ML estimates (not calculations):

ML-HSE06 predicts that La2Mg6BeCN8 (space group Pmn21, No. 31) has an optical index n of 2.3.
ML-r2SCAN and r2SCAN+rVV10 gives Na10AgP4Au (space group P63/mmc) an optical index n of 2.6.
ML-r²SCAN gives C10H8N2S2 (space group C2221, No. 20) an optical index n of 1.8.
ML-r2SCAN, of the electrons alone, at long wavelengths gives Zn2CdS3 (space group Cmc21, No. 36) an optical index n of 2.3.
ML-r2SCAN and PBEsol+U predicts that SrMn2As2 (space group I4/mmm, No. 139) has an optical index n of 3.6.
ML-HSE06 gives SrPO3F (space group Pnma, No. 62) an optical index n of 1.55.
ML-r²SCAN gives Ba10B6S18BrCl (space group Cm, No. 8) an optical index n of 2.0.
ML-HSE06 predicts that CaCrY3O7 (space group Cmme, No. 67) has an optical index n of 2.0.
ML-HSE06 gives Ba5Au2O8 (space group I4/mmm) an optical index n of 2.1.
ML-HSE06 predicts that Bi2CoSO6 (space group Ama2) has an optical index n of 2.1.
ML-r2SCAN, of the electrons alone, at long wavelengths predicts that TiPa2O7 (space group Pa-3) has an optical index n of 2.3.
ML-HSE06 gives Y2GeO5 (space group C2/c, No. 15) an optical index n of 1.8.
ML-HSE06 predicts that Si5H11MnNO6 (space group Cc) has an optical index n of 1.55.
ML-r2SCAN and r2SCAN+rVV10 gives Rb4BeZnCl8 (space group Pnma, No. 62) an optical index n of 1.59.
ML-HSE06 predicts that LiBiAs2O7 (space group C2, No. 5) has an optical index n of 1.9.
ML-r²SCAN gives Ag2SiF6 (space group P21/c, No. 14) an optical index n of 1.52.